compound  symmetry  functional  result
PtMn2Ba4O10  Cmce, No. 64  ML-r²SCAN+U  effective mass of holes 7 mₑ
Pnna GeAsSe(001) on Fd-3m Si(111), fit 3  -  ML-r²SCAN+rVV10 with HSE06 band edges  barrier height for holes going from the film to the substrate -0.6 eV